Values estimated by a neural network for materials that may not exist (not first-principles results)

formula & space group & method & elastic shear modulus [GPa] \\
\hline
Y5Ru2Zr & I4/mcm & ML-r²SCAN & 19 \\
Ge3Pd4Sc2 & Cmce & ML-r²SCAN & 42 \\
NiRu2Al3 & P4/mmm & ML-r²SCAN & 117 \\
Ge5KRbS7Se2 & P-1 & ML-r²SCAN+rVV10 & 8 \\
Ba18N5Nb3Rh3 & P-3m1 & ML-r²SCAN+rVV10 & 7 \\
PaPb2S6Y & R3 & ML-r²SCAN+rVV10 & 18 \\
Y6CuZn5 & Immm & ML-r²SCAN & 38 \\
BClK4N2 & P-1 & ML-r²SCAN & 9 \\